Properties predicted by machine learning for known or invented materials (not calculations).

- Al2RaS4 [P6_3, no. 173], S interstitial: ML-DD-RSH-CAM (remark: further charges may be stable) (0/1-) defect level above the top of the valence band 3.08 eV
- CaSnO3 [R-3c], Ca vacancy: ML-HSE06 hybrid DFT (remark: further charges may be stable) (0/1-) defect level above the top of the valence band 1.08 eV
- AlGaInSb3 [Imm2, no. 44], Sb-site Si: ML-HSE06 hybrid DFT (remark: further charges may be stable) (0/1-) defect level above the top of the valence band 0.02 eV
- GaSrLi3Se4 [Pca2_1, no. 29], Ga interstitial: ML-r²SCAN with HSE06 band edges (remark: further charges may be stable) (0/1-) defect level above the top of the valence band 2.58 eV